Estimated by a model fitted to DFT

ML-predicted r2SCAN+rVV10 run on Pa-3 PdAs2(100) on C2/m Ga2O3(100) (remark: this method failed a lab check: work of separation) finished: work of interfacial separation = 0.4 J m⁻²
ML-predicted r2SCAN+rVV10 run on gold (001) deposited on molybdenum mononitride (101̄0) (δ-MoN structure) (remark: this method has passed no lab check, and failed one on pairs that react) finished: work of separation (WoS) = 1.81 J m⁻²
ML-predicted r2SCAN+rVV10 run on film of iridium monosilicide (011) [Pnma] on yttrium monoselenide (100) [Fm3̄m] finished: work of interfacial separation = 2.11 J m⁻²
ML-predicted r2SCAN+rVV10 run on film of Nb₂Se (100) [C2/m] on LuPd (110) [Pm3̄m] finished: work of interfacial separation = 2.15 J m⁻²